Rough figures, taken from calculations and perturbed at random.

The approximate r²SCAN+rVV10 number for the unrelaxed work of separation of the VSe2/single-layer GaTe contact is about 0.04 J/m².
Going by approximate r²SCAN, the unrelaxed work of separation for a-HfO2 covered by largely disordered Hf3La, interfacial oxygen 4.5 nm⁻² (remark: a learned potential made the glass) should be 3.46 J/m².
With exchange and correlation described by approximate r²SCAN, the unrelaxed work of separation for a-ZrO2 covered by largely disordered NiTi, interfacial oxygen 2 nm⁻² (remark: a learned potential made the glass) is 3.93 J/m².
Evaluating the unrelaxed work of separation for a-Al2O3 covered by Ba3In (remark: a learned potential made the glass) with approximate r²SCAN gives about 2.4 J/m².
As for a-ZrO2 covered by largely disordered Ca (remark: a learned potential made the glass), the unrelaxed work of separation with approximate r²SCAN comes out at about 4.0 J/m².
Note that the approximate r²SCAN+rVV10 unrelaxed work of separation for monolayer phosphorene on Bi(0001) is about 0.3 J/m².
Checked the approximate r²SCAN+rVV10 unrelaxed work of separation for the Ru(0001)/single-layer TiS3 contact (remark: the sheet didn't stay whole) and got about 2.53 J/m².
We consider a-ZrO2 covered by RhZn (remark: a learned potential made the glass), for which the approximate r²SCAN unrelaxed work of separation is 1.50 J/m².
For a-Al2O3 covered by Al3Ta (remark: a learned potential made the glass), approximate r²SCAN gives the unrelaxed work of separation as 2.09 J/m².
